{"formula": "LiAgGa₂O₄", "sg": "P6₃/mmc, #194", "xc": "ML-r2SCAN and HSE06", "electronic permittivity": 4.2}
{"formula": "Cs₃In₂NiPO₈", "sg": "C2/c, #15", "xc": "ML-HSE06, on the structure from r2SCAN+U", "electronic permittivity in HSE06": 3.0}